Output of a DFT surrogate for known or invented materials (not simulated directly):

When amorphous Ge55Al31Ta14 oxide is calculated with ML-r2SCAN with HSE06's shift (remark: a learned potential made the glass; this method failed a lab check), the estimated Tauc gap is 4.9 eV.